monoclinic PbSeV₂O₈ in C2/m, no. 12 | ML-r²SCAN shifted to the HSE06 gap | Abbe number: 13.7